# Approximate values from a learned model

| Crystal | Space group | Case | Method | Remark | E(0/-) - E_VBM [eV] |
|---|---|---|---|---|---|
| monoclinic AuPO4 | C2/c, No. 15 | missing Au atom (VAu) | ML-r2SCAN with HSE06 band edges | further charges may be stable | 1.8 |
| monoclinic SnZnAsP | Cc, No. 9 | Pr substituting for As (PrAs) | ML-r2SCAN with HSE06 band edges | further charges may be stable; 4f levels left out | 1.0 |
| monoclinic NbInO4 | - | P substituting for O (PO) | ML-r2SCAN with HSE06 band edges | further charges may be stable | 3.1 |
| tetragonal ZnGeP2 | I-42d, No. 122 | C substituting for P (CP) | ML-HSE06 | further charges may be stable | 0.0 |
| rhombohedral InZn3AlSe6 | R3, No. 146 | Li substituting for Zn (LiZn) | ML-DD-RSH-CAM | further charges may be stable | 0.7 |
| orthorhombic MoMg3N4 | Pmn21, No. 31 | C substituting for N (CN) | ML-HSE06 | further charges may be stable | 1.6 |
| SiTe3 | P21/c | Al on Si's site | ML-DD-RSH-CAM | further charges may be stable | 0.2 |
| Zn2GeSnP4 | I-4 | Fe on Zn's site | ML-r2SCAN with HSE06 band edges | further charges may be stable | 1.2 |
| orthorhombic PdLi2O2 | Immm, No. 71 | N substituting for O (NO) | ML-HSE06 | further charges may be stable | 2.1 |
| ScAlN2 | Pmc21 | Mn on Al's site | ML-HSE06 | further charges may be stable | 2.0 |
| MgZn3Se4 | I-42m | Se on Zn's site | ML-HSE06 | further charges may be stable | 2.0 |
| tetragonal MgHgTe2 | P-4m2, No. 115 | Li substituting for Hg (LiHg) | ML-r2SCAN+rVV10 with HSE06 band edges | further charges may be stable | 0.1 |
| SrLaNaSe2S | Cmcm | Na vacancy | ML-r2SCAN+rVV10 with HSE06 band edges | further charges may be stable | 0.6 |
| rhombohedral Sr7HfB6O18 | R-3, No. 148 | Ni substituting for Sr (NiSr) | ML-r2SCAN with HSE06 band edges | further charges may be stable | 4.3 |
| Mg7AlSbTe7 | Pmm2 | Se on Sb's site | ML-HSE06 | further charges may be stable | 2.3 |
| La2Ag2O2TeSe | P4mm | N on O's site | ML-DD-RSH-CAM | further charges may be stable | 0.0 |
| Sr4Nb2O9 | P63/m | Cr on Nb's site | ML-DD-RSH-CAM | further charges may be stable | 2.5 |
| rhombohedral Ga2Al2CaBaO8 | R3c, No. 161 | N substituting for O (NO) | ML-r2SCAN with HSE06 band edges | further charges may be stable | 2.8 |
| monoclinic BeAs2 | C2/c, No. 15 | C substituting for As (CAs) | ML-HSE06 | further charges may be stable | 0.0 |
| triclinic LiP3 | P1, No. 1 | interstitial P (P(i)) | ML-r2SCAN+rVV10 with HSE06 band edges | further charges may be stable | 1.0 |
| kieserite (MgSO4·H2O) | - | C substituting for O (CO) | ML-HSE06 | further charges may be stable | 3.8 |
| tetragonal LuP4H5Os2 | P-42m, No. 111 | missing Os atom (VOs) | ML-r2SCAN with HSE06 band edges | further charges may be stable | 1.0 |
| tetragonal La4Si2O7Se3 | I41/amd, No. 141 | N substituting for Se (NSe) | ML-HSE06 | further charges may be stable | 0.6 |
| CuZn3InS5 | P1 | Sn on In's site | ML-r2SCAN with HSE06 band edges | further charges may be stable | 1.7 |